ML-DFT (PBEsol) predicts that GaHfTa [Fmmm] has an estimated bandgap of 0.00 eV. ML-r2SCAN+rVV10 gives Si$_7$B$_{22}$C$_{44}$N$_{27}$ glass (at.%, 2.586 g/cm3) (remark: a learned potential made the glass) a formation energy E$_f$ of -0.17 eV/atom. ML-r2SCAN, quasi-harmonic to first order gives MgN$_2$Si [P$\bar{4}$m2] an α$_V$/3 at 300 K (r2SCAN) of 3.4 10⁻⁶/K. ML-r2SCAN+rVV10 with HSE06 band edges gives a trigonal Sm$_2$O$_2$S(01$\bar{1}$1)/trigonal SrZn$_2$As$_2$(0001) stack (remark: 4f levels left out) a valence band lineup (Sm$_2$O$_2$S measured from SrZn$_2$As$_2$) of -2.23 eV.